Rough figures, taken from calculations and perturbed at random

Formula	System	Method	Remark	Result
monoclinic HfO2	La on Hf's site next to Sc on Hf's site	approximate HSE06	the host may rearrange around La_Hf–Sc_Hf(0)	charge transition level (0/-2) below the conduction band minimum 4.28 eV
4H-carborundum	substitutional vanadium impurity at the silicon site next to a substitutional beryllium impurity at the silicon site	approximate HSE06	-	pair binding energy ((Be<sub>Si</sub>-vanadium<sub>Si</sub>)<sup>0</sup> formed from Be<sub>Si</sub><sup>-</sup> + vanadium<sub>Si</sub><sup>+</sup>, positive if bound) 0.76 eV